Surrogate-model predictions

Crystal, Theory, Remark, Result
NdGa2(0001) [P6/mmm]/ScAl3N4(010) [Cm] [wurtzite (11-20)] junction, ML-r2SCAN+rVV10, this method failed a lab check: work of separation, work of separation (WoS) 1.9 J/m2
BiTi8O7(010) [Cmmm]/Ag2BaS2(0001) [P-3m1] junction, ML-r2SCAN+rVV10, this method failed a lab check: work of separation, work of separation (WoS) 0.71 J/m2
Fm-3m Au(111) on P4bm Ba2TiSi2O8(110), ML-r2SCAN+rVV10, this method failed a lab check: work of separation, work of separation (WoS) 1.07 J/m2
P63/mmc C(0001) on Fm-3m Ag(111), ML-r2SCAN+rVV10, -, work of separation (WoS) 0.5 J/m2
Ni3Sn4(100) [C2/m]/BaO(100) [Fm-3m] junction, ML-r2SCAN+rVV10, this method failed a lab check: work of separation, work of separation (WoS) 1.51 J/m2
Pt(100) [Fm-3m]/YCuO2(11-22) [P63/mmc] junction, ML-r2SCAN+rVV10, this method failed a lab check: work of separation, work of separation (WoS) 1.72 J/m2
AlGaAs2(100) [P-4m2] [zincblende (110)]/CsCl(110) [Pm-3m] junction, ML-r2SCAN+rVV10, -, work of separation (WoS) 0.4 J/m2
Ag(111) [Fm-3m]/Zr3O(0001) [R-3c] junction, ML-r2SCAN+rVV10, -, work of separation (WoS) 2.93 J/m2
Ag(001)–rutile-structured OsO2(101) interface, ML-r2SCAN+rVV10, "this method has passed no lab check, and failed one on pairs that react", interfacial cleavage energy 1.44 J/m2
CsN3(110) [I4/mcm]/Th2N2Te(101) [I4/mmm] junction, ML-r2SCAN+rVV10, -, work of separation (WoS) 0.58 J/m2
LaSe(100) [Fm-3m]/RhSi(100) [P213] junction, ML-r2SCAN+rVV10, -, work of separation (WoS) 1.99 J/m2
TaIr3(100) [Pm-3m]/CuAlTe2(001) [I-42d] junction, ML-r2SCAN+rVV10, this method failed a lab check: work of separation, work of separation (WoS) 2.94 J/m2
TbZn(110) [Pm-3m]/Ta2Te3(20-1) [C2/m] junction, ML-r2SCAN+rVV10, -, work of separation (WoS) 1.41 J/m2
ZrRu(100) [Pm-3m]/NbGe2(10-10) [P6222] junction, ML-r2SCAN+rVV10, -, work of separation (WoS) 3.98 J/m2
Sc2C(0001) [P-3m1]/SiO2(101) [I-42d] junction, ML-r2SCAN+rVV10, this method failed a lab check: work of separation, work of separation (WoS) 3.11 J/m2
Fd-3m LaRh2(100) on R-3c LaAlO3(01-12), ML-r2SCAN+rVV10, this method failed a lab check: work of separation, work of separation (WoS) 3.07 J/m2